Estimated by a model fitted to DFT

Crystal, Symmetry, Case, Method, Remark, Result
CaF2, Fm-3m, complex of substitutional S on the F sublattice and a Sb_Ca substitution, estimated HSE06, shallow levels aren't counted, ε(+2/+1) − E_V 3.1 eV
4H-SiC, -, Fe_i-Mn_i complex, ML-predicted HSE06, -, pair binding energy for a Fermi level at mid-gap 0.52 eV
cubic BN, -, La_B-V_B pair in the -3 charge state, ML-estimated r2SCAN, -, migration enthalpy 4.02 eV
wurtzite GaN, -, Cd_Ga-Re_Ga complex, surrogate HSE06, -, binding energy (positive if they attract) (between neutral defects) 2.77 eV
diamond, -, Sn on C's site next to interstitial K, ML-HSE06, shallow levels aren't counted, transition level above valence band (+1/-1) 5.12 eV
TiC, -, "Fe on C moving with a neighbouring V_C, rock-salt", surrogate r2SCAN, -, activation energy for migration 4.78 eV
ZB InP, -, F on the P site beside As at an In site, surrogate HSE06, -, "binding energy, neutral complex from neutral partners 1.53 eV"
diamond cubic Si, -, complex of an interstitial N atom and one Li atom in an interstitial position at nearest-neighbour separation, ML-estimated HSE06, -, "binding energy, neutral complex from neutral partners 1.66 eV"
wurtzite BeO, -, substitutional nitrogen on the oxygen sublattice next to a vacancy on the oxygen site, ML-predicted HSE06, -, complex binding energy with E_F at mid-gap 0.26 eV
Si2N2O, Cmc21, O vacancy with Ni occupying one Si site as its nearest neighbour, surrogate HSE06, -, Fermi-level-dependent binding energy at the valence band's top 2.09 eV
theta-Al2O3, C2/m, Hf on Al's site next to Y on Al's site, estimated HSE06, -, binding energy of the neutral pair 0.33 eV
NiSi, Pnma, "Zn hopping via vacancies, orthorhombic, on Si's site, paired with a vacancy of Si", estimated r2SCAN, -, rate-limiting migration barrier 1.72 eV